However they are worded, all statements below give machine-learned estimates of the named method's results, not calculations or measurements. Some random noise has been added.

Estimated HSE06 puts the neutral complex binding energy for SiGe, ordered as zinc blende (the real alloy is random) containing the P_Si substitutional defect and Sb on the Ge sublattice as nearest neighbours at 0.6 eV.
The value we adopt for the estimated HSE06 neutral complex binding energy of Fe at a site normally held by Si next to vanadium at a site normally held by Si in SiGe is 1.0 eV.
Q: What is the estimated HSE06 binding energy of the added interstitial for the defect in germanium made by adding the W interstitial to a vacancy decorated with two B on adjacent substitutional sites (remark: all defects neutral)? A: 5.2 eV.
The short answer is that the estimated HSE06 overall binding energy for a vacancy whose nearest neighbours include one Sb and one As in silicon (remark: all defects neutral) is about 3.30 eV.
The interstitial detachment energy (cost of moving the added interstitial far from the cluster, all species neutral) that estimated HSE06 assigns to the complex formed when one H atom in an interstitial position joins the vacancy-dopant cluster Mg2V in silicon is about 2.3 eV.
Entry for a single Sn4V defect in germanium after capturing Fe at an interstitial site: estimated HSE06 incremental binding energy (separate cluster and interstitial minus the combined complex, all neutral) = 1.93 eV.
Applied to the vanadium-on-Si substitution and one Se atom in place of a host Si atom side by side in SiGe, ordered as zinc blende (the real alloy is random), estimated HSE06 gives the binding energy (separated minus paired, all defects neutral) as about 1.27 eV.
Entry for SiGe containing one Na atom in place of a host Si atom and a single N interstitial as nearest neighbours: estimated HSE06 pair binding strength (energy by which the neutral pair lies below its separate neutral constituents) = 1.4 eV.
System: a single In3V defect in silicon after capturing interstitial W; functional: estimated HSE06; trap binding energy (last interstitial only, all species neutral, positive if trapped): 1.81 eV.
The estimated HSE06 functional places the defect-pair binding energy (all species neutral, positive for attraction) for a pair of adjacent defects in silicon comprising a single Ge atom replacing Si and Be on a host lattice site at 0.67 eV.
The estimated HSE06 interstitial trapping energy (energy before capture minus energy after, neutral charge states throughout) for a vacancy whose nearest neighbours include three Be in germanium with a single Mn interstitial attached is 1.9 eV.
Density functional theory with estimated HSE06 puts the neutral binding energy (referenced to the two isolated neutral defects, positive if pairing is favoured) for vanadium on a host lattice site as a nearest neighbour of interstitial F in germanium at 2.23 eV.
The estimated HSE06 functional places the pair binding energy (neutral charge states, negative if unbound) for the nearest-neighbour pair of an extra Ru atom between lattice sites and Au at a site normally held by Ge in SiGe (F-43m) at about 1.1 eV.
Property: neutral complex binding energy; system: one Na atom in an interstitial position with the Ni_i defect as its nearest neighbour in germanium; estimated HSE06 value: 1.11 eV.
Estimated HSE06 neutral-state binding energy for the 1NN complex of Co at an interstitial site with Mg at a site normally held by Si in SiGe, ordered as zinc blende (the real alloy is random): about 1.5 eV.
Next is a substitutional Zn atom as a nearest neighbour of the P-on-Ge substitution in germanium, where estimated HSE06 puts the pair dissociation energy (energy needed to split the neutral pair into isolated neutral defects) at about 1.6 eV.
Note that the estimated HSE06 defect-pair binding energy (all species neutral, positive for attraction) for interstitial S in the first coordination shell of a single Ca atom replacing Ge in Ge is 1.6 eV.
For the total cluster binding energy of a complex of one vacancy and two Al on adjoining lattice sites in Si (remark: all defects neutral), estimated HSE06 yields 3.0 eV.
